Estimates for ideal, clean interfaces

ML-predicted r2SCAN+rVV10 gives orthorhombic Mo₂C(010) on top of hexagonal Zr(0001) a work of interfacial separation of 4.83 J m-2. ML-predicted r2SCAN+rVV10 gives tetragonal MgF₂(100) on top of cubic CaSe(100) a work of interfacial separation of 0.41 J m-2. ML-predicted r2SCAN+rVV10 predicts that hexagonal MoC(10-11) on top of orthorhombic BaZnF₄(110) (remark: this method failed a lab check: work of separation) has a work of interfacial separation of 1.64 J m-2. ML-predicted r2SCAN+rVV10 predicts that tetragonal CoSn₂(101) on top of cubic YPt₃(100) has a work of interfacial separation of 3.04 J m-2.